## Ti$_3$Mn$_{18}$In$_{10}$Ge$_{24}$ [P6/mmm]
ML-r2SCAN, quasi-harmonic to first order results
average linear CTE at room temperature (r2SCAN): 16.4 ppm/K